| Compound | Functional | Remark | Effective metal work function [eV] |
|---|---|---|---|
| film of GaV on a-ZrO₂, with 4.5 interfacial O atoms per nm² | ML-DFT-r2SCAN | a learned potential made the glass; this method failed a lab check | 4.35 |
| film of crystalline OsRu on a-HfSiO₄ | ML-DFT-r2SCAN | a learned potential made the glass; this method failed a lab check | 4.94 |